Estimated by a model fitted to DFT

1. CoSn₂(101)/FeNi₃(111): ML-r2SCAN+rVV10 work per unit area to separate the interface into two free surfaces 2.78 J/m2